cesium molybdenum selenide (CsMo3Se3) (space group P6_3/m) was studied in ML-r2SCAN, where its shear modulus G equals 19 GPa.
Within ML-r2SCAN, lanthanum niobium oxide (La2NbO5) (space group P2_1/c) is found to have a shear modulus G of 50 GPa.